compound  space group  case  method  remark  result
Sr3NiC4  C2/m  (51-2) surface  an ML model of the study of adsorption in HSE06+D4 (starting from r2SCAN's structures)  -  energy change on oxygen adsorption using the HSE06 hybrid functional with Grimme's D4 dispersion -1.18 eV
glassy Te-Sb-Hf (43 at.% Sb and 9 at.% Hf, balance Te)  -  -  ML-r2SCAN+rVV10  a learned potential made the glass  energy of formation -0.10 eV per atom
interface of InGaP (In content 31.25%) with InP, coherently strained to (110)-oriented Ge  -  -  ML-HSE06+SOC  this method failed a lab check  VBO (In0.3125Ga0.6875P − InP) -0.21 eV
monoclinic K2BaTiS5  P21  (11-1) facet  ML-r²SCAN  -  E_surf 0.28 J m⁻²
glassy Se-S-As (30 at.% S and 4 at.% As, balance Se)  -  -  ML-r2SCAN+rVV10  a learned potential made the glass  energy of formation 0.10 eV per atom
Pd  Fm-3m  dilute Al solute  ML-r²SCAN  -  enthalpy of solution from the pure element -2.68 eV
RhGe on H-terminated diamond(110)  -  -  ML-r²SCAN  -  interface energy 0.45 J m⁻²
film of cubic SrPd2(110) on orthorhombic MoO3(100)  -  -  ML-r2SCAN+rVV10 with HSE06 band edges  this method failed a lab check  Schottky barrier to the conduction band 0.20 eV
Mg2SnSiAs4  I-4  neutral Si vacancy, Si-rich  ML-r2SCAN+rVV10  -  E_form 2.52 eV
monoclinic Ga3SbAs2  Cc  (021) facet  ML-r2SCAN+rVV10  -  E_surf 0.81 J m⁻²
TiTa2B6  R-3m  (0001) surface  ML-r²SCAN  -  WF 5.82 eV
Cs4TbPr2YS8  P-6m2  -  ML-r²SCAN  -  shear modulus G 24.4 GPa
amorphous Hf80Ta20 oxide  -  -  ML-r2SCAN+rVV10  a learned potential made the glass  density (d) 9.22 g/cm3
glassy Si28.4Mg14O31.7N26  -  -  ML-r2SCAN+rVV10  a learned potential made the glass  energy of formation -2.09 eV per atom
orthorhombic calcium uranate (CaUO4)  Pbcm  -  ML-r²SCAN  -  ε(0) 17.1
glassy (Zr0.89Hf0.06Si0.05)O2  -  -  ML-r2SCAN+rVV10  a learned potential made the glass  energy of formation -3.64 eV per atom
Sc3SrN4  Cmmm  (221) surface  ML-RPBE  -  N adsorption energy (RPBE) 0.20 eV
orthorhombic ReGe  Pnma  -  ML-r²SCAN  -  room-temperature resistivity 62 uOhm cm
film of cubic Ni(100) on cubic LiCl(100)  -  -  ML-r2SCAN+rVV10 with HSE06 band edges  this method failed a lab check  Schottky barrier to the conduction band 3.33 eV
rhombohedral LaCuO2(11-20) on a tetragonal InGaP2(112) [zincblende (110)] substrate  -  -  ML-r2SCAN+rVV10 with HSE06 band edges  -  VBO (LaCuO2 − InGaP2) -1.11 eV
c-boron nitride  -  Mg(B)  ML-r²SCAN  further charges may be stable  donor level (+/0) above Ev 0.17 eV
Y7NpCl12  C2  -  ML-r2SCAN+rVV10  -  CBM effective mass 5.3 m₀
glassy Si19.1Y15.1Sc2.6O60N3.2  -  -  ML-HSE  a learned potential made the glass  estimated gap with tail states 5.19 eV
interface of SrGeO3 with SrHf0.25Ti0.75O3, coherently strained to (001)-oriented KNb0.5Sb0.5O3  -  -  an ML model of a dielectric-dependent hybrid+SOC  this method failed a lab check  VBO (SrGeO3 − SrHf0.25Ti0.75O3) 0.15 eV
monoclinic La6SbAs2Te3  C2/m  -  ML-r²SCAN  -  room-temperature resistivity 34.3 uOhm cm
amorphous Ti0.5Y0.5O1.27N0.32 on GaN  -  -  ML-r2SCAN with hybrid band edges  a learned potential made the glass; this method failed a lab check  CBO (Ti0.5Y0.5O1.27N0.32 − GaN) 0.79 eV
orthorhombic Sr3P4(110) deposited on cubic ZrN(100)  -  -  ML-r2SCAN+rVV10  this method failed a lab check  work of separation 1.02 J m⁻²
orthorhombic CsKNa2Ti2F12  Cmce  -  ML-r²SCAN  -  ε(0) 7.1
tetragonal La6SeS2O6  I-42d  -  ML-DD-RSH-CAM with spin-orbit coupling  -  estimated band gap 4.09 eV
melt-quenched amorphous Fe-Co-P (19 at.% Co and 11 at.% P, balance Fe)  -  -  ML-r²SCAN  a learned potential made the glass; the modulus is about 15% above a fully relaxed glass's  Young's modulus 150 GPa
rhombohedral FeZn4Te5  R3m  (11-20) facet  ML-r2SCAN+rVV10  -  E_surf 0.48 J m⁻²
interface of AlAsP (P content 93.75%) with Ge, coherently strained to (001)-oriented GaAs  -  -  ML-HSE06+SOC  this method failed a lab check  CBO (Ge − AlAs0.0625P0.9375) 0.41 eV